Surrogate-model predictions

- Hf(0001)–β-silicon nitride-type Si3N4(0001) interface: estimated r2SCAN+rVV10 (remark: this method failed its lab check) work of separation 3.6 J/m²
- BeO(10-10) on top of TlBiTe2(0001): estimated r2SCAN+rVV10 work of separation 0.3 J/m²
- ScPt3(111) on top of NdS(100): estimated r2SCAN+rVV10 work of separation 2.3 J/m²
- CuS(0001) on top of TiNb3O6(10-11): estimated r2SCAN+rVV10 (remark: this method failed a lab check: work of separation) work of separation 0.9 J/m²
- Y3TaO7(100) on top of Sr3SiO(100): estimated r2SCAN+rVV10 work of separation 1.9 J/m²
- LuPd(110) on top of Bi2O2Se(103): estimated r2SCAN+rVV10 (remark: this method failed a lab check: work of separation) work of separation 2.2 J/m²
- SrTl(111) on top of Fe(100): estimated r2SCAN+rVV10 work of separation 1.9 J/m²
- Tb(0001) on top of Ta3B2(100): estimated r2SCAN+rVV10 work of separation 3.9 J/m²
- TaC(100) on top of Pd3S(111): estimated r2SCAN+rVV10 work of separation 2.8 J/m²
- RuAl(110)–TiSi-terminated Ti5Si3(0001) interface: estimated r2SCAN+rVV10 (remark: this method has passed no lab check, and failed one on pairs that react) work of separation 4.2 J/m²
- Tc(0001) on top of KInTe2(110): estimated r2SCAN+rVV10 (remark: this method failed a lab check: work of separation) work of separation 1.9 J/m²
- ThSe(100) on top of CoGa(110): estimated r2SCAN+rVV10 work of separation 2.4 J/m²
- NbC(100) on top of tetragonal BaTiO3(100): estimated r2SCAN+rVV10 (remark: this method failed a lab check: work of separation) work of separation 1.3 J/m²
- TiRu(100) on top of BeAl2O4(010): estimated r2SCAN+rVV10 (remark: this method failed a lab check: work of separation) work of separation 1.9 J/m²
- TbHg(111) on top of ScSe(100): estimated r2SCAN+rVV10 work of separation 1.3 J/m²
- Y(0001) on TiAl-ended Ti3AlC(001) (antiperovskite structure): estimated r2SCAN+rVV10 (remark: this method has passed no lab check, and failed one on pairs that react) work of separation 2.5 J/m²